Surrogate-model predictions

ML-predicted r²SCAN+rVV10 run on P63/mmc Cr2AlC(0001) on P6/mmm NbB2(11-20) finished: work of separation = 4.9 J/m²
ML-predicted r²SCAN+rVV10 run on Im-3m Ta(110) on P-3m1 Mg3Sb2(10-11) (remark: this method failed a lab check: work of separation) finished: work of separation = 2.12 J/m²
ML-predicted r²SCAN+rVV10 run on Ni (111) on Pt2Te3 (0001) finished: work of separation = 1.84 J/m²
ML-predicted r²SCAN+rVV10 run on CoPt (001) on Sr2ZnN2 (001) (remark: this method failed a lab check: work of separation) finished: work of separation = 1.13 J/m²